# Values estimated by a neural network (not first-principles results)

Calculations on La0.5Bi0.5Ga0.75Sc0.25O3/CaTiO3 on Ca0.5Pb0.5SnO3(001) with an ML model of a dielectric-dependent hybrid + SOC (remark: this method failed a lab check) yield a hole barrier from the first layer into the second of 0.4 eV.